| Compound | Space group | Functional | Remark | Result |
|---|---|---|---|---|
| orthorhombic Zr2Ni2Bi (010) surface | #65 | an ML model of the study of adsorption in HSE06+D4 (starting from r2SCAN's structures) | - | E_ads of OH (HSE06+D4) -1.54 eV |
| tetragonal LiCaN | #131 | ML-r2SCAN | - | high-frequency dielectric constant 5.39 |
| interface of MgS1−xSex (x = 0.0625) with GaAs, (001) orientation, at the in-plane lattice constant of GaAs | - | ML-HSE06 + spin-orbit coupling | this method failed a lab check | valence band lineup (first layer measured from the second layer) -2.34 eV |
| trigonal Sr10(PO4)6S (10-14) surface | #147 | ML-r2SCAN | - | surface energy 0.79 J/m2 |
| monoclinic C16H11NOS | #9 | ML-HSE06 | - | heat of formation 0.00 eV atom⁻¹ |
| interface of InxGa1−xP (x = 0.8125) with In0.125Al0.1875Ga0.6875As, (001) orientation, at the in-plane lattice constant of InP | - | ML-HSE06 + spin-orbit coupling | this method failed a lab check | valence band lineup (first layer measured from the second layer) -0.41 eV |
| Y6Bi5Ag | Cmmm | ML-r2SCAN | - | estimated E_gap 0.00 eV |
| SrY2Cu4Ga2 | C2/m | ML-r2SCAN | - | plasma frequency 3.45 eV |